Machine-learning estimates, not calculations

{"formula": "4H-SiC", "case": "Cu_i-Fe_i pair", "xc": "surrogate HSE06", "energy gain upon Cu_i(+1) + Fe_i(0) → Cu_i–Fe_i(+1) [eV]": 0.53}
{"formula": "o-HfO2", "sg": "Pca21", "case": "single C atom replacing O next to the As_Hf substitutional defect", "xc": "ML-predicted HSE06", "binding energy (positive if they attract) (between neutral defects) [eV]": 2.91}